Estimates, from a fitted model

# ML-estimated Young modulus [GPa]; ML-estimated bulk modulus [GPa]; ML-estimated formation enthalpy [eV/atom]; ML-estimated highest optical mode frequency [cm^-1]
Sb0.22Si0.78MnRu2 301 222 -0.40 374
HoMn4Al5.6Ga2.4 177 102 -0.35 384
As(OsSb3)4 153 113 -0.14 239